# Properties predicted by machine learning for real and hypothetical materials

formula	space group	functional	result
Ti2AgBe2(211) slab	P4/mbm	ML-r2SCAN meta-GGA	surface energy per unit area 2.30 J/m^2
BP3O6N2	C2	ML-HSE06 hybrid DFT	estimated energy band gap 7.55 eV